-- ML-estimated enthalpy of formation from the elements of K2IrI6 is -0.95 eV/atom
-- ML-estimated enthalpy of formation from the elements of RbCu2Te2 is -0.49 eV/atom
-- ML-estimated enthalpy of formation from the elements of Co0.03Ir0.97O2 is -0.86 eV/atom
-- ML-estimated enthalpy of formation from the elements of RbAg2Te2 is -0.48 eV/atom